# Machine-learning estimates for materials that may not exist

| formula | space group | functional | result |
|---|---|---|---|
| Sc2MoGeC | Cmcm | ML-r²SCAN, quasi-harmonic to first order | direction-averaged linear expansion coefficient αL(300 K) computed with the r2SCAN functional 7.6 ×10⁻⁶ K⁻¹ |
| tristrontium silicate (Sr3SiO5) | R3m | ML-DFT-r2SCAN | αV/3 at 300 K 9.7 ×10⁻⁶ K⁻¹ |
| La3Hf2As4Pd | I4mm | ML-r²SCAN, quasi-harmonic to first order | direction-averaged linear expansion coefficient αL(300 K) computed with the r2SCAN functional 9.6 ×10⁻⁶ K⁻¹ |
| Sc4AlGa3Te12 | P21 | ML-r²SCAN+rVV10, quasi-harmonic to first order | direction-averaged linear expansion coefficient αL(300 K) computed with the r2SCAN functional 10.0 ×10⁻⁶ K⁻¹ |
| CaPdPtSi2 | P4/m | ML-r²SCAN, quasi-harmonic to first order | direction-averaged linear expansion coefficient αL(300 K) computed with the r2SCAN functional 11.3 ×10⁻⁶ K⁻¹ |
| Cr15Ni | Pm-3m | ML-DFT-r2SCAN | αV/3 at 300 K 12.0 ×10⁻⁶ K⁻¹ |
| Be8Zn7CdSe16 | P21/m | ML-r²SCAN+rVV10, quasi-harmonic to first order | direction-averaged linear expansion coefficient αL(300 K) computed with the r2SCAN functional 7.7 ×10⁻⁶ K⁻¹ |
| barium zincate (BaZnO2) | P3121 | ML-DFT-r2SCAN | αV/3 at 300 K 9.3 ×10⁻⁶ K⁻¹ |